Estimates from a network trained on simulations:

We ran ML-r2SCAN meta-GGA on the (001) surface of Zr3PbC (Pnma) and found that its vacuum work function is 3.21 eV.
We ran an ML model of a dielectric-dependent hybrid+SOC on the Na₀.₅Ag₀.₅Ta₀.₅Nb₀.₅O₃/KNbO₃ heterojunction, (001) orientation, at the in-plane lattice constant of LaInO₃ (remark: this method failed a lab check) and found that its VBM of Na₀.₅Ag₀.₅Ta₀.₅Nb₀.₅O₃ relative to KNbO₃ is 0.22 eV.
We ran ML-r2SCAN meta-GGA on the neutral V(Zn) defect in ZnGeO₃ (C2/c) (Zn-rich regime) and found that its defect formation energy is 6.72 eV.
When the (103) surface of Zn₅Cu₁₃W₄ (P4/nmm) is calculated with ML-r2SCAN meta-GGA, the surface energy σ is 1.92 J/m^2.
We ran ML-HSE06 hybrid DFT on the Ni(Sn) defect in Cu₂SnGeS₄ (Pmn2₁) (remark: further charges may be stable) and found that its ε(0/1-) − Ev is 0.82 eV.
When Sr₂Au₇Zn (Pmm2) is calculated with ML-HSE06 hybrid DFT, the predicted band gap is 0.00 eV.
When Li₃SrMnP₃ (R3̄) is calculated with ML-r²SCAN and HSE06, the ε(0) is 14.8.
We ran ML-r2SCAN meta-GGA on Zr and Mo on each other's sites in Zr3Mo (P4/mmm) (charge: 0) and found that its energy required to interchange two atoms on nearby lattice sites is 0.35 eV.
We ran ML-HSE06 hybrid DFT on CuCdGaAs₃ (Cm) and found that its formation energy from the elements is -0.14 eV per atom.
When the Cl(O) defect in C₆H₄CsNO₃ (P2₁/c) is calculated with ML-r²SCAN+rVV10 with HSE06 band edges (remark: further charges may be stable), the ε(1+/0) − Ev is 1.83 eV.
We ran ML-r²SCAN+rVV10 on amorphous Te75W17Nb8 oxide (remark: a learned potential made the glass) and found that its formation energy per atom (E_form) is -1.46 eV per atom.
When Co₇₃Zr₁₈Fe₉ glass is calculated with ML-r2SCAN meta-GGA (remark: a learned potential made the glass), the density (d) is 8.26 g/cm3.
We ran ML-r²SCAN+rVV10 on SrZrSnO₅ (P3m1) and found that its predicted band gap is 3.30 eV.
When the (112) surface of La5Li3 (I4/mcm) is calculated with ML-r2SCAN meta-GGA, the vacuum work function is 2.84 eV.
We ran ML-r2SCAN meta-GGA on CaYNi8C2 (P6/mmm) and found that its G-modulus is 72 GPa.
When the (110) surface of ErFeIr (Imma) is calculated with ML-r2SCAN meta-GGA, the vacuum work function is 3.60 eV.
We ran ML-r2SCAN meta-GGA on DyTiMn₃Zn₂₂ (P6mm) and found that its G-modulus is 54 GPa.
We ran ML-r2SCAN meta-GGA on the (211) surface of ScWB₄ (Pbam) (from the bulk band edges) and found that its ionisation energy is 4.59 eV.
When HgV₂(As₂O₇)₂ (P1) is calculated with ML-HSE06 hybrid DFT, the high-frequency relative permittivity is 3.55.
We ran ML-HSE06+SOC on Al0.1875Ga0.8125N/In0.0625Al0.9375N on In0.1Ga0.9N(0001) (remark: this method failed a lab check) and found that its CBM of In₀.₀₆₂₅Al₀.₉₃₇₅N relative to Al₀.₁₈₇₅Ga₀.₈₁₂₅N is 0.77 eV.
When amorphous Ca2Al2O5 on GaN is calculated with ML-r²SCAN with hybrid band edges (remark: a learned potential made the glass; this method failed a lab check), the conduction band discontinuity (Ca₂Al₂O₅ relative to GaN) is 1.86 eV.
We ran ML-r2SCAN meta-GGA on Fe₄₆Co₄₁Zr₁₃ glass (remark: a learned potential made the glass; the modulus is about 15% above a fully relaxed glass's) and found that its modulus of elasticity in tension is 140 GPa.
We ran ML-r²SCAN+rVV10 on KBa₂Ag₃Te₆ (Pmmn) and found that its formation energy from the elements is -0.92 eV per atom.
When the (101̄2) surface of HgScHf₂N₂ (P6₃/mmc) is calculated with ML-r2SCAN meta-GGA, the vacuum work function is 3.52 eV.
When the Pd₂₀Te₇(112̄0)/CdTe(110) interface is calculated with ML-r²SCAN+rVV10 with HSE06 band edges (remark: this method failed a lab check), the n-type SBH is 0.41 eV.
When a single hafnium impurity atom in body-centered cubic W is calculated with ML-r2SCAN meta-GGA, the heat of solution ΔH_sol from the pure element is -0.17 eV.
When ReSi9B2H10Br3F2 (P3) is calculated with ML-r²SCAN+rVV10, the effective mass of holes is 2.93 m0.
When the Ca(001)–LaAlO₃(101̄4) interface is calculated with ML-r²SCAN+rVV10 (remark: this method failed a lab check), the work of separation is 1.16 J/m^2.
We ran ML-r2SCAN meta-GGA on ORhCu₃ (P4/mmm) and found that its predicted band gap is 0.00 eV.
When Al₂CuTe₂SeCl (P1̄) is calculated with ML-r2SCAN meta-GGA, the r2SCAN-BTE orientationally averaged lattice thermal conductivity at room temperature in the isotopically pure limit is 2.22 W m⁻¹ K⁻¹.
We ran ML-r²SCAN+rVV10 on BaSnO₃(110) on Ca₄P₂O(001) (remark: this method failed a lab check) and found that its work of separation is 1.28 J/m^2.
When Cl on O's site in Pb2O(SeO4) (P-421c) (in the growth that favours it most) is calculated with ML-r²SCAN with HSE06 band edges (remark: further charges may be stable), the formation energy with the Fermi level at midgap is 1.34 eV.